Task: estimate the ML-HSE06 result for GaLiAs2O7(110) surface (Cc) (from the bulk band edges).
Answer: ionization potential 9.64 eV

Q: What does ML-r2SCAN give for Fe3Hf on ZrO2 (remark: a learned potential made the glass; this method failed a lab check)?
A: The effective work function is 3.91 eV.

Q: What does ML-HSE06 give for Fr8H6BCl2N (P1)?
A: The predicted band gap is 2.84 eV.

Task: estimate the ML-r2SCAN+rVV10 result for I-42d AgGaS2(101)/P6_3mc AlN(10-10), fit 2 (remark: this method failed a lab check).
Answer: work of separation 1.37 J/m²

Q: What does ML-HSE06 give for Al2MgGe4P2Te2 (P-3m1)?
A: The predicted band gap is 0.50 eV.

Task: estimate the ML-r2SCAN result for a single indium impurity atom in A15 W.
Answer: heat of solution from its element 1.91 eV

Q: What does ML-r2SCAN give for Ag2Cl2F (Cc)?
A: The formation energy is -0.79 eV per atom.

Q: What does ML-r2SCAN give for Sc2N2Se (C2/c)?
A: The electronic permittivity is 10.1.

Task: estimate the ML-r2SCAN with HSE06 band edges result for the LaRh2/ZnSe(001) interface (remark: this method failed a lab check).
Answer: electron barrier 0.53 eV

Q: What does ML-r2SCAN give for Au4Pb3CoIn3Mn3 (P3m1)?
A: The resistivity at 300 K is 33.2 μΩ cm.

Task: estimate the ML-r2SCAN result for YSi3MoAsPd (P6_3) (remark: without LO-TO splitting).
Answer: highest zone-center phonon frequency 439 cm⁻¹

Task: estimate the ML-r2SCAN+rVV10 result for amorphous Hf0.38Si0.32Te0.17Zr0.13O2 (remark: a learned potential made the glass).
Answer: Young's modulus 87 GPa